Estimates from a network trained on simulations for real and hypothetical materials.

At the ML-r²SCAN+rVV10 level, CuAu-I-type MnPt(110) grown on trigonal SiO₂(01-11) shows a shortest film–substrate distance of 1.90 angstrom. At the ML-r²SCAN+rVV10 level, trigonal Sc₂C(0001) grown on tetragonal BaAu₂O₄(110) shows a shortest film–substrate distance of 1.96 angstrom.